# Learned estimates of DFT results for possibly hypothetical materials (not simulated directly)

amorphous Sb₀.₆₈Se₀.₃₂
functional: ML-r2SCAN with HSE06's shift
remark: a learned potential made the glass; this method failed a lab check
estimated Eg (Tauc): 0.38 eV

amorphous Zr-Hf-O (cation ratio Zr:Hf = 82:18)
functional: ML-r2SCAN with HSE06's shift
remark: a learned potential made the glass; this method failed a lab check
estimated Eg (Tauc): 5.09 eV

amorphous Ti90Ag10 oxide
functional: ML-r2SCAN with HSE06's shift
remark: a learned potential made the glass; this method failed a lab check
estimated Eg (Tauc): 3.79 eV

amorphous Zr72Y19La9 oxide
functional: ML-r2SCAN with HSE06's shift
remark: a learned potential made the glass; this method failed a lab check
estimated Eg (Tauc): 5.18 eV